{"compound": "Ti3Sb on β-Ga2O3(100)", "method": "ML-r2SCAN", "interfacial energy γ [J/m2]": -3.35}
{"compound": "BaNi(PbO4)2", "space_group": "P-1, No. 2", "method": "ML-r2SCAN+U", "hole eff. mass [m₀]": 4.1}